| crystal | space group | system | method | remark | result |
|---|---|---|---|---|---|
| Ga4AsP3 | P-43m | P vacancy, in the growth that favours it most | ML-r²SCAN+rVV10 with HSE06 band edges | further charges may be stable | E_form (E_F at midgap) 2.76 eV |
| Ba3N2 | Ia-3 | Si on N's site | an ML model of the study of a defect (r²SCAN+rVV10, against HSE06's band edges) | further charges may be stable | mid-gap defect formation energy in the most favourable chemical-potential limit 3.37 eV |